Properties predicted by machine learning for possibly hypothetical materials.

CaHfSi2O7 [C2], Hf and Ca on each other's sites, charge: 0 by ML-r2SCAN+U => formation energy of a close antisite pair 1.8 eV
SrMnV3 [Pm-3m] by ML-DFT-r2SCAN => modulus of rigidity 35 GPa
monolayer BiOCl on Mo(110) by ML-r2SCAN+rVV10 => rigid work of separation 0.9 J/m^2
amorphous La51Ti37Sc12 oxide by ML-r2SCAN+rVV10 (remark: a learned potential made the glass) => density 5.3 g/cm^3
amorphous Ga2O3–SnO2–ZnO (23.5 mol% Ga2O3, 39.5 mol% SnO2, 37 mol% ZnO) by ML-DFT-r2SCAN (remark: a learned potential made the glass) => εs 13
Cs5SiBiAs2 [Pnma], neutral Cs vacancy, Cs-rich by ML-DFT-r2SCAN => formation energy E_f 1.5 eV
C14H12PtN6NiO2 [C2/c] by ML-r2SCAN+rVV10 => ΔHf -0.1 eV/atom
PaAlC2 [P3m1], (0001) surface by ML-r2SCAN+rVV10 => IP 4.2 eV